Rough figures, taken from calculations and perturbed at random.

For TiAl (101) deposited on orthorhombic perovskite-structured LaScO3 (100) (remark: this method failed a lab check: a work of adhesion's change between two substrates), approximate r²SCAN+rVV10 gives the work of separation W_sep as about 1.90 J m⁻².
Result for a substitutional Hf impurity at the La site next to the La vacancy in hexagonal La2O3 (P-3m1, trigonal), approximate HSE06 level, metastable (2-/1-) level's depth below the conduction band minimum: 4.6 eV.
The approximate LDA (VASP, on a learned potential's structure, mesh ang: 45) functional places the segregation energy per point defect for a Σ9(114) grain boundary in Mo, second form, with its roomy atom taken out and its tight atom taken out at -2.5 eV.
We report the approximate r²SCAN highest solute-jump saddle-point energy Esp for V_Cu-mediated Co_Cu diffusion in Cu as 0.3 eV.
Property: metastable (1-/0) level relative to the valence band maximum; system: a substitutional Si impurity at the Ga site next to the O self-interstitial in β-Ga2O3; approximate HSE06 value: 2.29 eV.
With approximate r²SCAN+rVV10 with HSE06 band edges, the valence-band edge of PbBi2Te4 above that of phosphorene for monolayer phosphorene stacked on monolayer PbBi2Te4 (remark: this method failed a lab check: barrier for holes) is about 0.03 eV.
As for monolayer SnSe on an Ag (111) electrode (remark: this method failed a lab check: a barrier's change between two contacts, against spectra), the φBn with approximate r²SCAN+rVV10 with HSE06 band edges comes out at about 0.77 eV.
For C2/c LaNbO4(110) on Fm-3m Rb2O(100), we find the approximate r²SCAN+rVV10 with HSE06 band edges valence-band edge of LaNbO4 above that of Rb2O to be about -1.1 eV.
